Within ML-r2SCAN+rVV10 with HSE06 band edges, β′-TaRu (101) on trigonal SrZn₂As₂ (101̄1) (remark: this method failed a lab check) is found to have an n-type Schottky barrier of 0.5 eV.
Within ML-r2SCAN+rVV10 with HSE06 band edges, hcp Os (101̄1) on wurtz-stannite Cu₂HgSiSe₄ (010) (remark: this method failed a lab check) is found to have an n-type Schottky barrier of 0.2 eV.
Within ML-r2SCAN+rVV10 with HSE06 band edges, orthorhombic HfSi₂ (010) on double perovskite Ca₃WO₆ (010) (remark: this method failed a lab check) is found to have an n-type Schottky barrier of 0.4 eV.
CsCl-type TmTl (100) on hexagonal GaN (0001)B, fit 4 was studied in ML-r2SCAN+rVV10 with HSE06 band edges (remark: this method failed a lab check; 4f levels left out), where its n-type Schottky barrier equals 0.6 eV.
Within ML-r2SCAN+rVV10 with HSE06 band edges, fcc Ag (110) on cubic YN (100) (remark: this method failed a lab check) is found to have an n-type Schottky barrier of -0.1 eV.
Within ML-r2SCAN+rVV10 with HSE06 band edges, fcc Al (100) on cubic AgSbF₆ (110) (remark: this method failed a lab check) is found to have an n-type Schottky barrier of 0.4 eV.
rhombohedral NiS (022̄1) on cubic GaN (110) was studied in ML-r2SCAN+rVV10 with HSE06 band edges (remark: this method failed a lab check), where its n-type Schottky barrier equals 1.2 eV.
cubic Mo₃Ge (110) on rhombohedral AgScO₂ (011̄2) was studied in ML-r2SCAN+rVV10 with HSE06 band edges (remark: this method failed a lab check), where its n-type Schottky barrier equals 1.0 eV.
hexagonal C (0001) on zinc-blende AlSb (110) was studied in ML-r2SCAN+rVV10 with HSE06 band edges (remark: this method failed a lab check), where its n-type Schottky barrier equals 0.9 eV.
Within ML-r2SCAN+rVV10 with HSE06 band edges, orthorhombic CuTe (001) on orthorhombic AlGaN₂ (010) [wurtzite (10-10)] (remark: this method failed a lab check) is found to have an n-type Schottky barrier of 2.6 eV.
hexagonal V₂AlC (0001) on tetragonal TeO₂ (110) was studied in ML-r2SCAN+rVV10 with HSE06 band edges (remark: this method failed a lab check), where its n-type Schottky barrier equals 1.9 eV.
Within ML-r2SCAN+rVV10 with HSE06 band edges, hexagonal Pm (0001) on tetragonal PbTiO₃ (210) (remark: this method failed a lab check; 4f levels left out) is found to have an n-type Schottky barrier of 0.3 eV.
Within ML-r2SCAN+rVV10 with HSE06 band edges, hexagonal NdGa₂ (101̄1) on β-In₂S₃ (001) (remark: this method failed a lab check; 4f levels left out) is found to have an n-type Schottky barrier of -0.1 eV.
Within ML-r2SCAN+rVV10 with HSE06 band edges, B₂₇-TiB (001) on tetragonal Cu₂ZnGeSe₄ (101) (remark: this method failed a lab check) is found to have an n-type Schottky barrier of 0.1 eV.
Within ML-r2SCAN+rVV10 with HSE06 band edges, orthorhombic CuTe (001) on cubic ErNiSb (110) (remark: this method failed a lab check; 4f levels left out) is found to have an n-type Schottky barrier of 0.3 eV.
Within ML-r2SCAN+rVV10 with HSE06 band edges, P63/mmc La(0001) on R-3c RhF3(01-12) (remark: this method failed a lab check) is found to have an n-type Schottky barrier of 1.3 eV.
orthorhombic TiSi (110) on cubic MgS (100) was studied in ML-r2SCAN+rVV10 with HSE06 band edges (remark: this method failed a lab check), where its n-type Schottky barrier equals 1.4 eV.
Within ML-r2SCAN+rVV10 with HSE06 band edges, tetragonal Mo₂B (101) on defect chalcopyrite ZnIn₂Se₄ (100) (remark: this method failed a lab check) is found to have an n-type Schottky barrier of 0.6 eV.
Within ML-r2SCAN+rVV10 with HSE06 band edges, Im-3m Fe(110) on F-43m TiCoSb(110) (remark: this method failed a lab check) is found to have an n-type Schottky barrier of 0.5 eV.
Within ML-r2SCAN+rVV10 with HSE06 band edges, fcc Rh (111) on rhombohedral MgPSe₃ (0001) (remark: this method failed a lab check) is found to have an n-type Schottky barrier of 1.7 eV.
Within ML-r2SCAN+rVV10 with HSE06 band edges, D03 Fe₃Si (111) on cubic SiC₂N₄ (100) (remark: this method failed a lab check) is found to have an n-type Schottky barrier of 3.1 eV.
Within ML-r2SCAN+rVV10 with HSE06 band edges, P63/mmc Pt2B(0001) on R-3m B6As(10-11) (remark: this method failed a lab check) is found to have an n-type Schottky barrier of 1.9 eV.
P6/mmm NbB2(10-11) on Cmc21 Si2N2O(010) was studied in ML-r2SCAN+rVV10 with HSE06 band edges (remark: this method failed a lab check), where its n-type Schottky barrier equals 4.1 eV.
Cmce Ga(111) on Pnna BiNbO4(010) was studied in ML-r2SCAN+rVV10 with HSE06 band edges (remark: this method failed a lab check), where its n-type Schottky barrier equals 1.3 eV.